ML-r2SCAN+rVV10 gives amorphous Te0.46S0.32Ti0.22 (remark: a learned potential made the glass) a density of 4.58 g/cm³.

ML-r2SCAN+rVV10 predicts that amorphous Se0.53Ge0.39Ga0.08 (remark: a learned potential made the glass) has a density of 4.75 g/cm³.

ML-DFT (r2SCAN) predicts that amorphous Fe0.58Zr0.29Ni0.13 (remark: a learned potential made the glass) has a density of 7.44 g/cm³.

ML-r2SCAN+rVV10 gives amorphous Sc0.61Zr0.39O1.7 (remark: a learned potential made the glass) a density of 4.60 g/cm³.

ML-DFT (r2SCAN) predicts that amorphous Ti0.67B0.3W0.03 (remark: a learned potential made the glass) has a density of 5.00 g/cm³.

ML-r2SCAN+rVV10 gives amorphous Al0.42Si0.26La0.24Te0.08O1.67 (remark: a learned potential made the glass) a density of 4.09 g/cm³.

ML-DFT (r2SCAN) predicts that amorphous Si0.87Nb0.13 (remark: a learned potential made the glass) has a density of 4.15 g/cm³.

ML-r2SCAN+rVV10 gives amorphous Hf0.63Si0.27Sc0.06Al0.04O1.95 (remark: a learned potential made the glass) a density of 6.96 g/cm³.